Machine-learning estimates, not calculations

Crystal	Theory	Remark	Result
indium(001) on top of tetragonal hafnium oxide (001)	ML-estimated r2SCAN+rVV10	this method failed a lab check: work of separation	work per unit area to separate the interface into two free surfaces 0.47 J/m²
Fm-3m K2Se(110) on Pnma NdGaO3(100)	ML-estimated r2SCAN+rVV10	-	work per unit area to separate the interface into two free surfaces 0.98 J/m²
niobium diselenide (0001) on top of barium chloride (001)	ML-estimated r2SCAN+rVV10	this method failed a lab check: work of separation	work per unit area to separate the interface into two free surfaces 0.32 J/m²
Si₃Ge(110) [diamond structure (100)] on top of potassium fluoride (100)	ML-estimated r2SCAN+rVV10	-	work per unit area to separate the interface into two free surfaces 0.43 J/m²
silver aluminum selenide (101) on top of strontium sulfide (100)	ML-estimated r2SCAN+rVV10	-	work per unit area to separate the interface into two free surfaces 0.58 J/m²
Im-3m Li(100) on Fd-3m HfW2(100)	ML-estimated r2SCAN+rVV10	-	work per unit area to separate the interface into two free surfaces 2.49 J/m²
scheelite-structured calcium tungstate (112) with a hafnium(0001) overlayer	ML-estimated r2SCAN+rVV10	this method failed a lab check: a work of adhesion's change between two substrates	reversible work per unit area to separate the interface into two free surfaces 1.96 J/m²
Pnnm NiSb2(101) on Cmce P(010)	ML-estimated r2SCAN+rVV10	this method failed a lab check: work of separation	work per unit area to separate the interface into two free surfaces 0.41 J/m²
V(110) on VC(001) (rock salt structure)	ML-estimated r2SCAN+rVV10	this method has passed no lab check, and failed one on pairs that react	reversible work per unit area to separate the interface into two free surfaces 4.83 J/m²
vanadium aluminum carbide (0001) on top of molybdenum disilicide (001)	ML-estimated r2SCAN+rVV10	-	work per unit area to separate the interface into two free surfaces 4.82 J/m²
calcium(111) on top of thorium(111)	ML-estimated r2SCAN+rVV10	-	work per unit area to separate the interface into two free surfaces 1.31 J/m²
cobalt monoboride (110) on top of tungsten diboride (101̄2)	ML-estimated r2SCAN+rVV10	-	work per unit area to separate the interface into two free surfaces 4.26 J/m²